Estimates from a network trained on simulations for materials that may not exist (not calculations)

When BLi3S4 (C2) is calculated with ML-r2SCAN+rVV10 shifted to the HSE06 gap, the c-axis refractive index at 589 nm is 2.14.

When I3NbSe (C2/c) is calculated with ML-r2SCAN+rVV10 shifted to the HSE06 gap, the c-axis refractive index at 589 nm is 3.40.

When Ba2ScSe5Y (Cmc21) is calculated with ML-r2SCAN+rVV10 shifted to the HSE06 gap, the c-axis refractive index at 589 nm is 2.63.

We ran ML-r2SCAN+rVV10 shifted to the HSE06 gap on As2Cs2KLu (Ibam) and found that its c-axis refractive index at 589 nm is 2.93.

When Br6CdLi2Mn (R3) is calculated with ML-r2SCAN+rVV10 shifted to the HSE06 gap, the c-axis refractive index at 589 nm is 1.99.

When manganese monotelluride (P4/nmm) is calculated with ML-r2SCAN+rVV10 shifted to the HSE06 gap, the c-axis refractive index at 589 nm is 3.03.

We ran ML-r2SCAN+rVV10 shifted to the HSE06 gap on chalcopyrite MgSb2Sn and found that its c-axis refractive index at 589 nm is 4.17.

When Lu2O5SeSr3 (P4/mmm) is calculated with ML-r2SCAN shifted to the HSE06 gap, the c-axis refractive index at 589 nm is 2.08.